All results below come from a machine-learned surrogate that estimates what the named method would give; none is a calculation or measurement. Some random noise has been added.

This section concerns a complex of a single La atom replacing W and Te at a site normally held by S at nearest-neighbour separation in 1L-WS$_{2}$, whose pair binding strength (energy by which the neutral pair lies below its separate neutral constituents) in estimated HSE06 is about 0.1 eV.
Based on estimated r²SCAN, the interfacial segregation energy for As on a host lattice site at an interface site in the a-Ta$_{0.8}$B$_{0.2}$O$_{2.3}$/Si$_{3}$Ge(001) stack (remark: an idealized interface; a learned potential made the glass) is estimated at about -0.6 eV.
For the Pd(111)/PtCoO$_{2}$(11$\bar{2}$0) interface after the addition of 10.4 atoms of H per square nanometre (remark: this method has passed no lab check, and failed one on pairs that react), the relaxed separation work at the estimated r2SCAN+rVV10 level of theory is 2.0 J/m2.
The table lists the estimated r²SCAN dopant segregation energy (positive if the dopant prefers the semiconductor interior to every interface site) for one Pt atom in an interstitial position at the buried interface of YSi-covered SiGe(110) (remark: an idealized interface) as -2.23 eV.
Note that the estimated r²SCAN work of separation for Ag(111) in contact with RuO$_{2}$(110) across an interface containing 4.3e14 atoms/cm² of Si (remark: not checked against measurements) is 0.9 J/m2.
The estimated HSE06 functional places the binding energy of the complex (neutral defects, positive means attraction) for a fluorine–scandium defect pair (F_i–Sc_i) in zinc blende Si0.5Ge0.5 (ordered alloy structure) at 1.5 eV.
For reference, the estimated HSE06 binding energy (positive if they attract) (between neutral defects) for Na_i-Cd_Ce in ceria (ceric oxide) (Fm-3m, #225) is 3.23 eV.
Density functional theory with estimated HSE06 puts the association energy (energy released on pairing) for neutral pair from neutral constituents for the In–Zr complex (In_B–Zr_i) in zinc blende BN at about 0.1 eV.
At the estimated r²SCAN level, the work of separation after relaxation for a layer of AgMg(110) on a substrate of W$_{2}$B(101) with 3.3e14 atoms/cm² of C sandwiched between them (remark: not checked against measurements) is 2.22 J/m2.
Question: For W(110) on Pd$_{2}$Si(10$\bar{1}$1) with S at an areal density of 8.2 nm^-2 where the two meet (remark: this method has passed no lab check, and failed one on pairs that react), what is the relaxed work of separation in estimated r2SCAN+rVV10? Answer: 0.9 J/m2.
The estimated r²SCAN value of the bulk-to-interface segregation energy for the B interstitial at the interface that Ge(110) forms with HfSi$_{2}$ (remark: an idealized interface) is -3.2 eV.
Q: What is the estimated r²SCAN minimum segregation energy (interface minus semiconductor interior, at the most favourable site) for substitutional Be on the Si site sitting between the TaIr$_{3}$ film and the Si(100) surface (remark: an idealized interface)? A: -2.2 eV.
